Values estimated by a neural network for real and hypothetical materials (not calculations):

TmTa(PO4)2(SO4) in C2/c
functional: ML-r2SCAN
gap to the next-higher conduction band: 0.0 eV

Na$_4$NpAu$_2$IO$_{12}$ in C2/m
functional: ML-r2SCAN
gap to the next-higher conduction band: 0.3 eV

Li$_6$BaCd$_2$O$_6$ in R$\bar{3}$
functional: ML-r2SCAN
gap to the next-higher conduction band: 2.3 eV

CaHgH$_4$ in Cmcm
functional: ML-r2SCAN
gap to the next-higher conduction band: 0.6 eV

CsLi3I4 in Cmcm
functional: ML-r2SCAN+rVV10
gap to the next-higher conduction band: 0.2 eV

In2SiSe in I-42d
functional: ML-r2SCAN+rVV10
gap to the next-higher conduction band: 1.1 eV

Ca$_2$TiVCo$_6$O$_{13}$ in P31m
functional: ML-r2SCAN+U
gap to the next-higher conduction band: 0.1 eV

Fr$_2$Na$_3$Y$_2$AgF$_{12}$ in P$\bar{1}$
functional: ML-r2SCAN
gap to the next-higher conduction band: 1.9 eV

Hg$_2$CdI$_4$ in P$\bar{4}$2m
functional: ML-r2SCAN+rVV10
gap to the next-higher conduction band: 1.3 eV

Li2RaCl3F in Amm2
functional: ML-r2SCAN+rVV10
gap to the next-higher conduction band: 0.9 eV

Ca$_4$CoSn$_2$Te$_8$ in Fmm2
functional: ML-r2SCAN+rVV10
gap to the next-higher conduction band: 0.3 eV

PbHf$_7$O$_{15}$ in P2$_1$
functional: ML-r2SCAN
gap to the next-higher conduction band: 0.2 eV